Rough figures, taken from calculations and perturbed at random.

For crystalline Ir on amorphous HfO2, with 4.5 O/nm² at the interface (remark: a learned potential made the glass), the work per unit area to separate the interface without relaxation at the approximate r²SCAN level of theory is 2.55 J/m².
Note on single-layer GaSe contacted by 1T-TaSe2: energy per unit area to separate the interface into unrelaxed slabs with approximate r²SCAN+rVV10 is about 0.5 J/m².
With exchange and correlation described by approximate r²SCAN+rVV10, the energy per unit area to separate the interface into unrelaxed slabs for single-layer phosphorene contacted by Bi(01-12) is 0.3 J/m².
With approximate r²SCAN+rVV10, the energy per unit area to separate the interface into unrelaxed slabs for single-layer MoS2 contacted by Re(0001) is about 1.7 J/m².
The work per unit area to separate the interface without relaxation that approximate r²SCAN assigns to crystalline Ta3YN4 on amorphous Al2O3 (remark: a learned potential made the glass) is 0.8 J/m².
Checked the approximate r²SCAN work per unit area to separate the interface without relaxation for largely disordered AuCa on amorphous Al2O3, with 2 O/nm² at the interface (remark: a learned potential made the glass) and got about 2.78 J/m².
Note that the approximate r²SCAN work per unit area to separate the interface without relaxation for crystalline TaZrC2 on amorphous HfO2 with 4.5 O/nm² between them (remark: a learned potential made the glass) is 2.6 J/m².
The predicted work per unit area to separate the interface without relaxation for largely disordered AlHf on amorphous HfO2, with 7 O/nm² at the interface (remark: a learned potential made the glass), using approximate r²SCAN, is about 2.5 J/m².
The work per unit area to separate the interface without relaxation obtained with approximate r²SCAN for Mn3Al on amorphous Al2O3 (remark: a learned potential made the glass) is about 2.2 J/m².
Our approximate r²SCAN estimate of the work per unit area to separate the interface without relaxation for Ta3Al on amorphous ZrO2 (remark: a learned potential made the glass) is 3.2 J/m².
The work per unit area to separate the interface without relaxation that approximate r²SCAN assigns to largely disordered RuSc on amorphous ZrO2, with 2 O/nm² at the interface (remark: a learned potential made the glass) is about 4.68 J/m².
Based on approximate r²SCAN, the work per unit area to separate the interface without relaxation for largely disordered AlBa on amorphous ZrO2, with 2 O/nm² at the interface (remark: a learned potential made the glass) is estimated at about 2.6 J/m².
Question: For Al3Ta on amorphous Al2O3 (remark: a learned potential made the glass), what is the work per unit area to separate the interface without relaxation in approximate r²SCAN? Answer: about 1.5 J/m².
The approximate r²SCAN value of the work per unit area to separate the interface without relaxation for crystalline Ta3Zr on amorphous ZrO2 (remark: a learned potential made the glass) is about 3.73 J/m².
Our approximate r²SCAN+rVV10 estimate of the energy per unit area to separate the interface into unrelaxed slabs for single-layer ZrS2 contacted by Re(0001) is about 2.07 J/m².
Approximate r²SCAN puts the work per unit area to separate the interface without relaxation for crystalline Tc3Pt on amorphous HfO2, with 7 O/nm² at the interface (remark: a learned potential made the glass) at 2.97 J/m².
The predicted work per unit area to separate the interface without relaxation for crystalline TaN on amorphous Al2O3 (remark: a learned potential made the glass), using approximate r²SCAN, is about 1.0 J/m².
For the energy per unit area to separate the interface into unrelaxed slabs of monolayer WS2 on Sb(0001), approximate r²SCAN+rVV10 yields 0.1 J/m².
